1. cubic CaO(100) covered by rock-salt NaI(100): ML-r2SCAN+rVV10 with HSE06 band edges conduction offset (film less substrate) -0.9 eV
2. Fm-3m Na2Se(110) on Cmcm CaPtO3(010): ML-r2SCAN+rVV10 with HSE06 band edges conduction offset (film less substrate) 0.1 eV
3. Fm-3m RbF(100) on R-3m CaCN2(01-12): ML-r2SCAN+rVV10 with HSE06 band edges conduction offset (film less substrate) -0.7 eV
4. TiO2(101) [I41/amd] covered by rhombohedral AgScO2(0001): ML-r2SCAN+rVV10 with HSE06 band edges conduction offset (film less substrate) 2.6 eV
5. orthorhombic ScAlN2(110) [wurtzite (10-10)] covered by trigonal Si3N4(10-10): ML-r2SCAN+rVV10 with HSE06 band edges conduction offset (film less substrate) 2.2 eV
6. tetragonal BPO4(100) covered by orthorhombic TcP3(100): ML-r2SCAN+rVV10 with HSE06 band edges conduction offset (film less substrate) -2.7 eV
7. trigonal CaI2(0001) covered by chalcopyrite ZnSnSb2(110), coincidence cell 2: ML-r2SCAN+rVV10 with HSE06 band edges conduction offset (film less substrate) -1.6 eV
8. rhombohedral BaTiO3(11-20) covered by cubic RbCaF3(100), coincidence cell 2: ML-r2SCAN+rVV10 with HSE06 band edges conduction offset (film less substrate) 2.1 eV